Estimated by a model fitted to DFT

{"compound": "R-3m RbHoS2(10-14) on F-43m InAs(110)", "method": "ML-estimated r2SCAN+rVV10", "work of separation [J/m²]": 0.5}